Machine-learning estimates, not calculations

| compound | space group | case | theory | migration barrier [eV] |
|---|---|---|---|---|
| hexagonal tantalum mononitride | #187 | vacancy-mediated Ni diffusion on the N sublattice, WC-type | ML-estimated r2SCAN meta-GGA | 4.67 |
| cubic dicopper oxide | #224 | interstitial Zr (Zr_i) diffusion, cuprite, q=+4 | ML-predicted r2SCAN meta-GGA | 1.22 |
| cubic yttrium aluminum garnet | #230 | interstitial Pd (Pd_i) diffusion, garnet, q=+3 | estimated HSE06 hybrid DFT | 1.1 |
| hexagonal tungsten diselenide | #194 | interstitial Te (Te_i) diffusion, bulk 2H, q=0 | estimated r2SCAN meta-GGA | 1.18 |
| tetragonal germanium oxide | #136 | interstitial vanadium diffusion, rutile, q=+4 | estimated r2SCAN meta-GGA | 0.95 |
| monoclinic HZO | #7 | interstitial Mn (Mn_i) diffusion, ordered ferroelectric, q=0 | ML-estimated r2SCAN meta-GGA | 1.97 |
| cubic aluminum arsenide | #216 | interstitial Au (Au_i) diffusion, zinc-blende, q=+1 | estimated r2SCAN meta-GGA | 0.43 |
| hexagonal beryllia | #186 | interstitial vanadium diffusion, wurtzite, q=+3 | ML-r2SCAN meta-GGA | 2.04 |
| cubic cadmium telluride | #216 | vacancy-mediated Sn diffusion on the Cd sublattice, zinc-blende, q=-2 | ML-r2SCAN meta-GGA | 1.37 |
| HfSiO4 | I41/amd | Al migration by the interstitial mechanism, zircon-type, charge -1 | ML-HSE06 hybrid DFT | 1.12 |
| MgO | Fm-3m | Nb migration by the vacancy mechanism, rock-salt, on Mg's site, paired with a vacancy of Mg, charge +1 | surrogate r2SCAN meta-GGA | 3.52 |
| cubic zinc(II) selenide | #216 | interstitial Hf (Hf_i) diffusion, zinc-blende, q=+2 | ML-estimated HSE06 hybrid DFT | 1.45 |
| rhombohedral yttrium oxyfluoride | #166 | interstitial Fe (Fe_i) diffusion, rhombohedral, q=+2 | ML-estimated r2SCAN meta-GGA | 2.16 |
| Sc2O3 | Ia-3 | F migration by the interstitial mechanism, bixbyite, charge -1 | surrogate r2SCAN meta-GGA | 1.44 |
| cubic calcium fluoride | #225 | vacancy-mediated Cu diffusion on the Ca sublattice, fluorite-type, q=-2 | ML-predicted r2SCAN meta-GGA | 1.84 |
| TiO2 | I41/amd | Fe migration by the interstitial mechanism, anatase, charge 0 | surrogate HSE06 hybrid DFT | 0.86 |